Estimates for ideal, clean interfaces

| formula | theory | remark | work of separation [J/m^2] |
|---|---|---|---|
| ZnSiO<sub>3</sub>(100) covered by YPt<sub>2</sub>(111) | ML-predicted r²SCAN+rVV10 | this method failed a lab check: work of separation | 3.3 |
| B<sub>13</sub>C<sub>2</sub>(01-12) covered by Nb<sub>2</sub>GaC(0001) | ML-predicted r²SCAN+rVV10 | - | 4.8 |